Values estimated by a neural network for materials that may not exist (not calculations):

Compound	Space group	Method	Reflectance at a wavelength of 650 nm [%]
Ti2PtIr2AuZn2	No. 115	ML-r2SCAN	51.7